Properties predicted by machine learning for known or invented materials.

ML-r2SCAN+U+rVV10 run on CrO3 in C2/m finished: bulk modulus B = 20.0 GPa